Output of a DFT surrogate for real and hypothetical materials (not simulated directly):

ML-r2SCAN run on SrRhSi (space group Pnma) finished: absorption cross section per particle volume (C_abs/V) for a small sphere immersed in water, 400 to 700 nm = 21.5 μm²/μm³
ML-r2SCAN run on Sr2Zn (space group #12) finished: absorption cross section per particle volume (C_abs/V) for a small sphere immersed in water, 400 to 700 nm = 56.3 μm²/μm³
ML-r2SCAN run on CaAl5 (space group #191) finished: absorption cross section per particle volume (C_abs/V) for a small sphere immersed in water, 400 to 700 nm = 8.55 μm²/μm³
ML-r2SCAN run on Sr18Zn2Cu4Ag3 (space group #12) finished: absorption cross section per particle volume (C_abs/V) for a small sphere immersed in water, 400 to 700 nm = 56.7 μm²/μm³
ML-r2SCAN run on Hf4In3RuRh2 (space group #99) finished: absorption cross section per particle volume (C_abs/V) for a small sphere immersed in water, 400 to 700 nm = 11.5 μm²/μm³
ML-r2SCAN+rVV10 run on SnIrS4 (space group #12) finished: absorption cross section per particle volume (C_abs/V) for a small sphere immersed in water, 400 to 700 nm = 5.18 μm²/μm³
ML-r2SCAN run on Ba3MgZn4 (space group P4/mmm) finished: absorption cross section per particle volume (C_abs/V) for a small sphere immersed in water, 400 to 700 nm = 29.5 μm²/μm³
ML-r2SCAN run on Y6InGaBi3Ir3 (space group #5) finished: absorption cross section per particle volume (C_abs/V) for a small sphere immersed in water, 400 to 700 nm = 12.8 μm²/μm³
ML-r2SCAN run on Sc7Ta8Zn7Cr7Os (space group #1) finished: absorption cross section per particle volume (C_abs/V) for a small sphere immersed in water, 400 to 700 nm = 12.6 μm²/μm³
ML-r2SCAN run on Fe3Co3Pt2 (space group R-3m) finished: absorption cross section per particle volume (C_abs/V) for a small sphere immersed in water, 400 to 700 nm = 13.7 μm²/μm³
ML-r2SCAN run on CaSrPd5Ge2 (space group #123) finished: absorption cross section per particle volume (C_abs/V) for a small sphere immersed in water, 400 to 700 nm = 23.7 μm²/μm³
ML-r2SCAN run on CaHf2Pd3 (space group #123) finished: absorption cross section per particle volume (C_abs/V) for a small sphere immersed in water, 400 to 700 nm = 28.0 μm²/μm³
ML-r2SCAN run on Ca3Y5Ni2Ir2Rh (space group #5) finished: absorption cross section per particle volume (C_abs/V) for a small sphere immersed in water, 400 to 700 nm = 18.8 μm²/μm³
ML-r2SCAN run on Y3Hf11Ti4Ga6 (space group #123) finished: absorption cross section per particle volume (C_abs/V) for a small sphere immersed in water, 400 to 700 nm = 15.7 μm²/μm³
ML-r2SCAN run on CoSi7TePd5 (space group #2) finished: absorption cross section per particle volume (C_abs/V) for a small sphere immersed in water, 400 to 700 nm = 12.1 μm²/μm³
ML-r2SCAN+rVV10 run on La5Si2Bi2 (space group #64) finished: absorption cross section per particle volume (C_abs/V) for a small sphere immersed in water, 400 to 700 nm = 14.4 μm²/μm³